ML-r²SCAN predicts that CsPd5Sb2 (I4/mmm, No. 139) has an energy of formation of -0.35 eV/atom.

ML-r²SCAN predicts that the (210) surface of ZnGa2O4 (P4122) has a surface energy of 1.53 J/m2.

ML-r²SCAN gives B and Ni on each other's sites in YNi2B2Cd (I4/mmm) (charge: 0) an energy to exchange two nearby atoms of 1.64 eV.

ML-r²SCAN+rVV10 gives the (11-21) surface of LiBa2CuP2 (P-6m2) (from the bulk band edges) an ionization energy of 2.75 eV.